# Approximate values from a learned model for real and hypothetical materials (not simulated directly)

formula	method	remark	predicted Tauc gap [eV]
non-crystalline Al0.52Zr0.32Sr0.16O1.11N0.313	ML-r²SCAN with HSE06's shift	a learned potential made the glass; this method failed a lab check	4.1